Q: What does ML-r2SCAN give for CuTe2Mo10Ru3N6 (No. 155)?
A: The shear modulus of elasticity is 99 GPa.